Na₅GdO₄ [Pmmn] / ML-r2SCAN+rVV10 / ρ_calc: 3.67 g/cm3
Sc₂PdGe₄ [I4/mmm] / ML-r2SCAN / unscreened Drude ħω_p: 4.39 eV
ordered Ba₀.₆Ca₀.₄O [Cm] / ML-r2SCAN / lattice vibrational free energy at 1000 K: -349 meV atom⁻¹
platinum carbide (PtC) [Fm-3m] / ML-r2SCAN / interband contribution to ε2 at 5 eV: 6.90